Wherever a method is named below, the value is a machine-learned estimate of what it would give, not a calculation or measurement. Some random noise has been added.

Checked the ML-r²SCAN work of adhesion (energy per area to part the interface into relaxed surfaces, leaving the impurity where the energy is lower) for Li2O (111) covered first with a sheet density of 9.5e14 H atoms per cm² and then with Pt (111) (remark: not checked against measurements) and got about 0.9 J m-2.
Using ML-r²SCAN, we find that the impurity-modified work of separation for Cu (111) on baddeleyite-structured ZrO2 (-111) with 2.3e14 atoms/cm² of N where the two meet (remark: not checked against measurements) is about 1.1 J m-2.
The ML-r²SCAN value of the work of adhesion (energy per area to part the interface into relaxed surfaces, leaving the impurity where the energy is lower) for Co (0001) on N-terminated MoN (11-20) with 0.24 ML of Mg trapped beneath the film (remark: not checked against measurements) is about 1.8 J m-2.
For Pd (111) on CaO (110) with 7.7 atoms/nm² of C trapped beneath the film (remark: not checked against measurements), we find the ML-r²SCAN work of separation (relaxed separated slabs minus the joined interface, per unit area, with the impurity on its preferred side) to be about 2.0 J m-2.
The entry for the interface between Au (111) and TaSi2 (10-11) containing 0.67 ML of Si (remark: not checked against measurements) records the ML-r²SCAN relaxed film-substrate work of separation as 1.3 J m-2.
Note on Nb (110) on LaOCl (001) with B at 3.0 atoms per nm² trapped beneath the film (remark: this method failed a lab check: a work of adhesion's change between two substrates): interfacial work of separation (both surfaces relaxed, impurity retained by the one that binds it more strongly) with ML-r2SCAN+rVV10 is 0.79 J m-2.
The ML-r²SCAN number for the work of separation (relaxed separated slabs minus the joined interface, per unit area, with the impurity on its preferred side) of Rh (001) in contact with CaF2 (111) across an interface containing 0.60 ML of Cl (remark: not checked against measurements) is 0.2 J m-2.
The ML-r2SCAN+rVV10 interfacial work of separation (both surfaces relaxed, impurity retained by the one that binds it more strongly) for Al (111) on β-silicon nitride-structured Si3N4 (10-10) with 10.2 atoms/nm² of S where the two meet (remark: this method failed its lab check) is 2.3 J m-2.
Estimated work of separation for the Bi (0001)-on-WO3 (-101) interface carrying a sheet density of 7.1e14 Cl atoms per cm² (remark: this method failed a lab check: a work of adhesion's change between two substrates) (ML-r2SCAN+rVV10): 0.36 J m-2.
This section concerns Cr (110) on tetragonal zirconia-structured HfO2 (101) with 3.6 atoms/nm² of O between them (remark: not checked against measurements), whose film-substrate work of separation (including relaxation, with the impurity remaining on the surface where it is more stable) in ML-r²SCAN is 1.61 J m-2.
Using ML-r²SCAN, we find that the work of separation for the Au (001)/TiN (001) interface after the addition of 3.7 atoms of N per square nanometre (remark: not checked against measurements) is about 0.8 J m-2.
The ML-r2SCAN+rVV10 result for the work of separation (relaxed, with the impurity staying on whichever surface gives the lower energy) of the Zn (0001)/YF3 (010) junction incorporating Mn at a coverage of 0.30 ML (remark: this method failed a lab check: a work of adhesion's change between two substrates) is 0.3 J m-2.
Turning to the Cu (111)/corundum-structured Al2O3 (0001) stack with H at an areal density of 3.8 nm^-2 between the layers (remark: this method failed a lab check: a work of adhesion's change between two substrates), the ML-r2SCAN+rVV10 separation energy per unit area (after relaxation, impurity kept on the side that minimizes the energy) amounts to 1.01 J m-2.
Based on ML-r²SCAN, the film-substrate work of separation (including relaxation, with the impurity remaining on the surface where it is more stable) for La2SiO5 (100) covered first with 6.7 atoms/nm² of H and then with Pb (111) (remark: not checked against measurements) is estimated at 0.0 J m-2.
In this work, the separation energy per unit area (after relaxation, impurity kept on the side that minimizes the energy) for Pt (001) deposited over B at an areal density of 6.0 nm^-2 on Sr-terminated SrHfO3 (101) (remark: this method failed a lab check: a work of adhesion's change between two substrates) at the ML-r2SCAN+rVV10 level is 2.7 J m-2.
According to ML-r²SCAN, the relaxed work of separation for the Zn (0001)/YF3 (010) boundary decorated with S at 0.20 monolayer coverage (remark: not checked against measurements) equals about 0.1 J m-2.
The table lists the ML-r²SCAN film-substrate work of separation (including relaxation, with the impurity remaining on the surface where it is more stable) for Pt (001) on ZnO (10-10) with F at 0.73 monolayer coverage where the two meet (remark: not checked against measurements) as 0.9 J m-2.
